A fitted model's guesses (not calculations):

Task: estimate the ML-r²SCAN result for trigonal NdZnCu2SbS5 in P-3m1.
Answer: G 25 GPa

Q: What does ML-r2SCAN+rVV10 give for triclinic ZrAs2O5 in P-1?
A: The G is 32 GPa.

Q: What does ML-r²SCAN give for hexagonal Sc6Al6Ga23Ag5 in P-6m2?
A: The G is 36 GPa.

Task: estimate the ML-r²SCAN result for rhombohedral Ag8C3S4F in R-3m.
Answer: G 14 GPa

Task: estimate the ML-r²SCAN result for hexagonal ScYIn in P-62m.
Answer: G 38 GPa

Q: What does ML-r²SCAN give for cubic Ni7Zn2O9 in Fm-3m?
A: The G is 94 GPa.

Q: What does ML-r²SCAN give for orthorhombic YAuSi in Cmcm?
A: The G is 58 GPa.

Q: What does ML-r²SCAN give for cubic LuPd7 in Fm-3m?
A: The G is 50 GPa.

Task: estimate the ML-r²SCAN result for Ga3Sn12W4 in I-4m2.
Answer: G 55 GPa

Task: estimate the ML-r2SCAN+U result for trigonal Ra3NiBiSb3O13 in P-3m1.
Answer: G 56 GPa

Task: estimate the ML-r²SCAN result for orthorhombic Al3B8 in Fmmm.
Answer: G 121 GPa

Task: estimate the ML-r²SCAN result for monoclinic BaSr6As4O17 in C2/c.
Answer: G 41 GPa

Q: What does ML-r²SCAN give for orthorhombic Bi4SnS7 in Ccce?
A: The G is 20 GPa.

Task: estimate the ML-r2SCAN+rVV10 result for monoclinic Al3AsSe2S in Cm.
Answer: G 28 GPa

Q: What does ML-r²SCAN give for PdCu47Ge6 in P-6?
A: The G is 48 GPa.

Q: What does ML-r2SCAN+U give for Ca8Ni15TiO24(O2)8 in Cm?
A: The G is 46 GPa.

Task: estimate the ML-r²SCAN result for rhombohedral La2Ni3Ir in R-3m.
Answer: G 33 GPa

Task: estimate the ML-r²SCAN result for monoclinic Lu7Y8ScO16(O2)8 in Cm.
Answer: G 68 GPa

Q: What does ML-r²SCAN give for cubic Ce3Os6Si2 in Im-3m?
A: The G is 70 GPa.

Task: estimate the ML-r²SCAN result for tetragonal LiYAlVN4 in I-4.
Answer: G 62 GPa

Task: estimate the ML-r2SCAN+rVV10 result for cubic ordered InSb0.125As0.875 in F-43m.
Answer: G 28 GPa

Q: What does ML-r²SCAN give for monoclinic gadolinium hafnate in C2/m?
A: The G is 30 GPa.

Task: estimate the ML-r²SCAN result for tetragonal Rh3Au2 in P42/mnm.
Answer: G 63 GPa

Task: estimate the ML-r²SCAN result for tetragonal BaAlGa in P4/nmm.
Answer: G 22 GPa